Surrogate-model predictions

| compound | symmetry | case | functional | result |
|---|---|---|---|---|
| o-HfO2 | Pca21, #29 | Y_Hf-F_i | ML-estimated HSE06 | binding energy Eb for EF at the CBM (positive means attraction) 0.23 eV |
| α-Al2O3 | R-3c | Sb on Al's site next to a vacancy of Al | ML-estimated HSE06 | binding energy Eb for (Sb_Al–V_Al)′ formed from Sb_Al^{••} + V_Al′′′ (positive means attraction) 3.09 eV |